Surrogate-model predictions

Task: estimate the estimated HSE result for the Mn$_{Si}$–Sc$_{Si}$ pair in 4H-carborundum (space group P6$_3$mc, no. 186).
Answer: binding energy (positive if they attract) (between neutral defects) 1.1 eV

Q: What does ML-estimated HSE give for P on O's site next to a vacancy of O in monoclinic HfO2 (space group P21/c)?
A: The binding energy (positive if they attract) (P_O(-1) + v_O(+2) → P_O–v_O(+1)) is 1.71 eV.